# Estimates from a network trained on simulations for real and hypothetical materials (not simulated directly)

Bi vacancy in Ca2MgBiSb in Cmc21 (in the growth that favours it most) was studied in ML-r2SCAN+rVV10 with HSE06 band edges (remark: further charges may be stable), where its defect formation energy at the valence band maximum (q = -1) equals 2.73 eV.
The Sr_Ag defect in AgZnPS4 in Pna21 (growth conditions most conducive to defect formation) was studied in ML-r2SCAN with HSE06 band edges (remark: further charges may be stable), where its defect formation energy at the valence band maximum (q = -1) equals 5.38 eV.
Li on Cd's site in HgCdS2 in Pna21 (in the growth that favours it most) was studied in ML-r2SCAN+rVV10 with HSE06 band edges (remark: further charges may be stable), where its defect formation energy at the valence band maximum (q = -1) equals 1.09 eV.
Within ML-r2SCAN with HSE06 band edges, the Zr_Lu defect in LuTaO4 (lutetium tantalate) in C2/c (growth conditions most conducive to defect formation) (remark: further charges may be stable) is found to have a defect formation energy at the valence band maximum (q = -1) of 6.35 eV.
Within ML-r2SCAN with HSE06 band edges, the V_N defect in MgIn2GeN4 in I-42m (growth conditions most conducive to defect formation) (remark: further charges may be stable) is found to have a defect formation energy at the valence band maximum (q = -1) of 4.37 eV.
The C_O defect in SrMgB2O5 in P21/c (growth conditions most conducive to defect formation) was studied in ML-r2SCAN with HSE06 band edges (remark: further charges may be stable), where its defect formation energy at the valence band maximum (q = -1) equals 7.21 eV.
Within ML-r2SCAN+rVV10 with HSE06 band edges, the V_Cu defect in CuBiSe2 in Pnma (growth conditions most conducive to defect formation) (remark: further charges may be stable) is found to have a defect formation energy at the valence band maximum (q = -1) of 0.63 eV.
The Ru_La defect in La3Ag3Bi4 in I-43d (growth conditions most conducive to defect formation) was studied in ML-r2SCAN+rVV10 with HSE06 band edges (remark: further charges may be stable), where its defect formation energy at the valence band maximum (q = -1) equals 3.00 eV.